# Estimates from a network trained on simulations for real and hypothetical materials (not calculations)

| Crystal | Symmetry | Theory | Spectral width of the hyperbolic regime [eV] |
|---|---|---|---|
| Co2Ga3NiY2Zr | Amm2, no. 38 | ML-r²SCAN | 0.00 |